Surrogate-model predictions

Crystal  Functional  Remark  Work of separation per unit area [J/m^2]
YB2(10-10) (P6/mmm)/RbTmS2(0001) (R-3m)  estimated r2SCAN+rVV10  this method failed a lab check: work of separation  0.6
P63/mmc Pm(0001) on P42/mnm MgF2(110)  estimated r2SCAN+rVV10  this method failed a lab check: work of separation  0.9
CaF2(110) (Fm-3m)/ZnSnF6(01-12) (R-3)  estimated r2SCAN+rVV10  -  0.4
Li3Sb(111) (Fm-3m)/CeO2(111) (Fm-3m)  estimated r2SCAN+rVV10  -  1.3
Ir(100) (Fm-3m)/VP(10-10) (P6_3/mmc)  estimated r2SCAN+rVV10  -  4.8
CuSe2(101) (Pnnm)/GaS(0001) (P6_3/mmc)  estimated r2SCAN+rVV10  this method failed a lab check: work of separation  0.2
Y2BiO2(103) (I4/mmm)/ZnSe(110) (F-43m)  estimated r2SCAN+rVV10  this method failed a lab check: work of separation  0.6
W5Si3(100) (I4/mcm)/Co(111) (Fm-3m)  estimated r2SCAN+rVV10  -  3
Pd(100) (Fm-3m)/YGa2(0001) (P6/mmm)  estimated r2SCAN+rVV10  -  4.1
WC(11-20) (P-6m2)/LaInO3(110) (Pnma)  estimated r2SCAN+rVV10  this method failed a lab check: work of separation  2.8
NbRh3(111) (Pm-3m)/GeO2(10-10) (P3_121)  estimated r2SCAN+rVV10  this method failed a lab check: work of separation  3.4
NbN(10-11) (P-6m2)/Na(100) (Im-3m)  estimated r2SCAN+rVV10  -  1.1
FePt(100) (P4/mmm)/Mo2B(001) (I4/mcm)  estimated r2SCAN+rVV10  -  5.1
YMg(110) (Pm-3m)/SrO(100) (Fm-3m)  estimated r2SCAN+rVV10  this method failed a lab check: work of separation  1
P42/mnm RuO2(110) on Fm-3m Ni(110)  estimated r2SCAN+rVV10  -  2.3
V(110) (Im-3m)/TiO2(101) (I4_1/amd)  estimated r2SCAN+rVV10  this method failed a lab check: work of separation  2.8
GeO2(100) (P4_2/mnm)/SiO2(110) (I-42d)  estimated r2SCAN+rVV10  -  1.3
BN(0001) (P6_3/mmc)/SrMg2As2(0001) (P-3m1)  estimated r2SCAN+rVV10  -  0.4
Al(110) (Fm-3m)/Na3AgO2(011) (Ibam)  estimated r2SCAN+rVV10  this method failed a lab check: work of separation  1.3
Pd3Te2(110) (Cmcm)/Ti(0001) (P6_3/mmc)  estimated r2SCAN+rVV10  -  4
La(0001) (P6_3/mmc)/PdSi(011) (Pnma)  estimated r2SCAN+rVV10  -  2.9
Cc Ga2Se3(010) on Fm-3m RbCl(100)  estimated r2SCAN+rVV10  -  0.3
BeSe(110) (F-43m)/Lu2Sn2O7(110) (Fd-3m)  estimated r2SCAN+rVV10  -  1.2
TlI(010) (Cmcm)/TiS3(001) (P2_1/m)  estimated r2SCAN+rVV10  -  0.3
CuPN2(101) (I-42d)/GeSe(100) (Pnma)  estimated r2SCAN+rVV10  -  1
HfMo2(110) (Fd-3m)/ErAuSn(110) (F-43m)  estimated r2SCAN+rVV10  this method failed a lab check: work of separation  3.2
CoSn2(110) (I4/mcm)/Ru7B3(11-20) (P6_3mc)  estimated r2SCAN+rVV10  -  3.4
YbIn(110) (Pm-3m)/TlCl(100) (Pm-3m)  estimated r2SCAN+rVV10  this method failed a lab check: work of separation  0.8
Fd-3m YRh2(111) on P63/mmc Re(0001)  estimated r2SCAN+rVV10  -  3.9
K(100) (Im-3m)/HfZrO4(001) (P-1) [baddeleyite (001)]  estimated r2SCAN+rVV10  this method failed a lab check: work of separation  0.7
AlTi4N3(0001) (P6_3/mmc)/Cr2O3(01-12) (R-3c)  estimated r2SCAN+rVV10  this method failed a lab check: work of separation  4.5
TaNi2(110) (I4/mmm)/AgGaS2(110) (I-42d)  estimated r2SCAN+rVV10  this method failed a lab check: work of separation  2.2